None of the values below was calculated or measured; each is a machine-learned estimate of what the named method would yield. Some random noise has been added.

For the Sc_{Ge}-Agᵢ complex in rutile germanium dioxide, the binding energy E_b (positive = bound) for neutral pair from neutral constituents expected from surrogate HSE06 is 3.7 eV.
The table lists the surrogate HSE06 total binding energy for the SeBi3V complex in diamond cubic Si (Fd-3m) (remark: all defects neutral) as 8.2 eV.
Next is a pair made of a vanadium dopant on a germanium site and a niobium dopant on a silicon site in zinc-blende GeSi (ordered alloy), where surrogate HSE06 puts the association energy (neutral pair from neutral constituents, energy cost of separating the pair) at about 1.13 eV.
The binding energy Eb (energy released on pairing) for neutral pair from neutral constituents that surrogate HSE06 assigns to the carbon self-interstitial next to an interstitial gold atom in 3C-SiC (F-43m) is about 0.86 eV.
The surrogate HSE06 value of the binding energy for neutral pair from neutral constituents (positive if bound) for a complex of Ru in an interstitial position and Ba substituting for Si in zincblende Si₀.₅Ge₀.₅ (an ordered alloy) is about 2.17 eV.
Based on surrogate r2SCAN, the segregation energy (dopant energy at the best interface site minus that inside the semiconductor) for the Zn_Si substitutional defect at the buried interface of V-covered Si(110) (remark: an idealized interface) is estimated at -2.0 eV.
Estimated work of separation (relaxed separated slabs minus the joined interface, per unit area, with the impurity on its preferred side) for Ta₂C(011̄1) coated with Sr(111), with N impurities at 5.0e14 cm⁻² at the boundary (remark: not checked against measurements) (surrogate r2SCAN): 1.8 J/m².
Checked the surrogate r2SCAN relaxed interfacial work of separation for Os(0001) in contact with B-terminated ScB₂(0001) across an interface containing an amount of N equivalent to 3/4 ML (remark: not checked against measurements) and got about 1.26 J/m².
For the interfacial segregation energy (energy at the preferred interface site, taking the semiconductor interior as zero) for an extra Ru atom between lattice sites at the interface of Si(001) with an overlayer of Ba (remark: an idealized interface), the surrogate r2SCAN value is about -1.85 eV.
According to surrogate HSE06, the E_b for neutral defects (isolated defects minus complex) for Bᵢ-Pt_Ge in diamond-cubic germanium (Fd3̄m, no. 227) equals 2.27 eV.
Density functional theory with surrogate r2SCAN puts the segregation energy per dopant atom for the Pd/Si(001) heterointerface hosting the Cl interstitial (remark: an idealized interface) at -1.85 eV.
If you need the relaxed work of separation for the Tl(0001)/α-cristobalite-type SiO₂(001) interface with a sheet density of 1.2e15 H atoms per cm² (remark: not checked against measurements), surrogate r2SCAN gives 0.4 J/m².
With surrogate HSE06, the binding energy (neutral pair from neutral constituents, isolated defects minus complex) for an In–Re defect pair (InSi–ReSi) in beta-Si₃N₄ is 1.9 eV.
We consider Taᵢ-Liᵢ in C-type scandium sesquioxide, for which the surrogate HSE06 binding energy Eb for neutral defects (energy cost of separating the pair) is about -0.24 eV.
For a system consisting of the Al(111)/N-terminated Ti₃AlN(001) interface with C at a coverage of 0.83 ML (remark: this method has passed no lab check, and failed one on pairs that react), the surrogate r2SCAN+rVV10 work of separation (relaxed separated slabs minus the joined interface, per unit area, with the impurity on its preferred side) is 1.6 J/m².
Density functional theory with surrogate HSE06 puts the binding energy E_b for neutral defects (> 0 is attractive) for Mo-site Re next to Mo-site Ba (ReMo–BaMo) in 2H-MoS₂ at 0.3 eV.
Note that the surrogate HSE06 E_bind (> 0 is attractive) for neutral pair from neutral constituents for Au on Si's site next to interstitial Au in diamond cubic Si (Fd-3m) is 1.1 eV.
We report the surrogate r2SCAN interface segregation energy (lowest-energy interface site minus semiconductor bulk site) for the Mg-on-Si substitution at the interface of Al₀.₆Si₀.₄O₁.₇ on Si(001) (remark: an idealized interface; a learned potential made the glass) as -2.72 eV.
